Output of a DFT surrogate for real and hypothetical materials (not calculations):

Task: estimate the ML-r²SCAN result for SrSnIr (space group Pnma).
Answer: interband ε_2 at 1 eV 27.2

Task: estimate the ML-r²SCAN+rVV10 result for Ba2ZnO3(001)/Sb2Te2Se(0001).
Answer: interface dipole Δ -0.90 eV